NiPt12Hf3 (Im-3m) by ML-r2SCAN => predicted bandgap 0.0 eV